{"formula": "R-3m Ba3Nb2O8(0001)/Pna2_1 BeSiN2(100) stack", "xc": "ML-r2SCAN+rVV10", "remark": "this method failed a lab check", "interfacial work of separation [J m-2]": 1.47}
{"formula": "P42/mnm MoO2(101) on P63/mmc BN(0001)", "xc": "ML-r2SCAN+rVV10 with HSE06 band edges", "remark": "this method failed a lab check", "Schottky barrier Φ_n [eV]": 2.35}